These calculated values have been blurred a little, so none is exact

[approximate HSE06] monoclinic HfO2, Sr in place of one Hf atom beside Nb substituting for Hf (remark: the host may rearrange around Sr_Hf(0)): binding energy for all-neutral constituents = 2.79 eV
[approximate HSE06] BN in F-43m, N monovacancy immediately neighbouring O occupying one N site (remark: O_N–v_N can rearrange into a lower defect): thermodynamic charge transition level (+2/0) from the valence band = 2.91 eV
[approximate HSE06] GaN in P63mc, migration of interstitial Na, wurtzite, charge +1: migration enthalpy (along [0 0 1]) = 2.4 eV